Surrogate-model predictions

| formula | space group | case | method | result |
|---|---|---|---|---|
| 4H-SiC | - | vacancy–Sr defect pair (V_Si–Sr_Si) | ML-predicted hybrid DFT (HSE06) | pairing energy ((Sr_Si-V_Si)⁴⁻ formed from Sr_Si²⁻ + V_Si²⁻, isolated defects minus complex) -0.24 eV |
| HfO2 | Pca21 | Sn on Hf's site next to interstitial Cr | ML-hybrid DFT (HSE06) | pairing energy (n-type limit, EF = Ec, isolated defects minus complex) -0.06 eV |